Surrogate-model predictions

Formula & Symmetry & Case & Theory & Remark & Result \\
\hline
monoclinic HfO2 & - & Cu–F complex (Cu(i)–F(i)) & ML-predicted HSE06 hybrid DFT & - & association energy (positive if bound) for neutral pair from neutral constituents 4.36 eV \\
3C-CSi & F-43m, cubic & C–Mn complex (C(Si)–Mn(i)) & ML-HSE06 hybrid DFT & shallow levels aren't counted & (+2/+1) charge transition level above the VBM 1.06 eV \\